Machine-learning estimates, not calculations

formula, space group, case, theory, result
w-AlN, -, vacant aluminum site beside a vacant aluminum site, ML-estimated HSE06, binding energy evaluated at the conduction band's bottom -2.89 eV
anatase TiO2, -, Sn_Ti-N_i complex, estimated HSE06, "complex binding energy, Sn_Ti(0) + N_i(-1) → Sn_Ti–N_i(-1) 0.04 eV"
InGaZnO4, P2/m, "nearest-neighbour pair of a single Sn atom replacing In and the Be-on-In substitution, an ordered alloy", ML-estimated HSE06, fixed-charge binding energy for Be_In(0) + Sn_In(+1) → Be_In–Sn_In(+1) 0.05 eV
4H-SiC, P63mc, "Ga on Si's site next to interstitial vanadium (V, which isn't a vacancy)", ML-predicted DFT-HSE06, binding energy (positive if they attract) (Ga_Si(-1) + vanadium_i(+2) → Ga_Si–vanadium_i(+1)) 1.36 eV
zinc-blende GaAs, F-43m, nearest-neighbor pair of a Ga_i interstitial and S replacing an As atom, ML-HSE06, binding energy at E_F = mid-gap -0.04 eV
wurtzite GaN, P63mc, complex of the Mn-on-Ga substitution and Mn on the Ga sublattice at nearest-neighbour separation, ML-HSE06, charge-conserving binding energy for Mn_Ga(0) + Mn_Ga(0) → Mn_Ga–Mn_Ga(0) 0.56 eV
monoclinic ZrO2, P21/c, As_O substitution next to Be substituting for Zr, surrogate HSE06, binding energy associated with As_O(+5) + Be_Zr(0) → As_O–Be_Zr(+5) 5.01 eV
h-BN, -, F_N-P_B pair, surrogate HSE06, complex binding energy for total charge +2 1.7 eV
α-Al2O3, -, Al vacancy paired with a C atom at an interstitial site, ML-estimated HSE06, "energy lowering upon pairing, v_Al(-3) + C_i(-2) → v_Al–C_i(-5) -1.26 eV"
cubic Y2O3, -, vacancy of Y next to interstitial Cu, surrogate HSE06, pair binding energy at total charge -1 3.54 eV
monoclinic HfO2, -, As on O's site next to Zr on Hf's site, ML-estimated HSE06, stabilization energy of the pair in As_O(+2) + Zr_Hf(0) → As_O–Zr_Hf(+2) 0.15 eV
zinc-blende SiGe, F-43m, "nearest-neighbor pair of sulfur at a germanium site and substitutional aluminum on the silicon sublattice, an ordered alloy", ML-HSE06, binding energy of the complex formed via Al_Si(-1) + S_Ge(+2) → Al_Si–S_Ge(+1) 1.25 eV
zinc-blende InP, -, C_i-Co_i pair, estimated HSE06, binding energy at E_F = mid-gap 0.82 eV
wurtzite BeO, -, single F interstitial next to the P_O substitutional defect, surrogate HSE06, binding energy (positive if they attract) (P_O(-1) + F_i(-1) → P_O–F_i(-2)) 0.21 eV
HfSiO4, I41/amd, 1NN complex of Sb on the Hf sublattice with the Lu_Si substitutional defect, ML-predicted HSE06, "complex binding energy, Lu_Si(0) + Sb_Hf(+1) → Lu_Si–Sb_Hf(+1) 0.49 eV"
rutile GeO2, P42/mnm, Ga on Ge's site next to In on Ge's site, estimated HSE06, neutral binding energy 0.59 eV
CuAu-I ordered InGaAs2, -, "substitutional Cl on the As sublattice paired with Mo on the Ga site, an ordered alloy", ML-estimated HSE06, binding energy for Cl_As(+2) + Mo_Ga(0) → Cl_As–Mo_Ga(+2) 0.33 eV
diamond-cubic Ge, Fd-3m, In_Ge substitutional defect adjacent to a single Si atom replacing Ge, ML-estimated HSE06, binding energy (positive if they attract) (Fermi level at mid-gap) 0 eV
rock-salt MgO, -, nearest-neighbor pair of Zr replacing a Mg atom and an I_O substitution, ML-estimated HSE06, binding energy (positive if they attract) (Fermi level at mid-gap) -0.74 eV
Cu2O, Pn-3m, Hf_Cu-Y_Cu complex, ML-estimated HSE06, binding energy (positive if they attract) (Hf_Cu(+1) + Y_Cu(+1) → Hf_Cu–Y_Cu(+2)) -0.09 eV
α-quartz SiO2, P3221, As_O-Na_Si pair, surrogate HSE06, defect-pair binding energy for As_O(+1) + Na_Si(-1) → As_O–Na_Si(0) 6.72 eV
zinc-blende CdTe, -, vacancy of Te next to interstitial Fe, estimated HSE06, pair binding energy at total charge +2 0.4 eV
zinc-blende GaP, F-43m, substitutional Hf on the Ga sublattice paired with La in place of one Ga atom, ML-estimated HSE06, binding energy (positive if they attract) (Hf_Ga(+1) + La_Ga(0) → Hf_Ga–La_Ga(+1)) 0.06 eV
rutile SnO2, -, aluminum atom occupying a tin site next to a sodium atom at an interstitial site, estimated HSE06, binding energy of the +1 complex 0.34 eV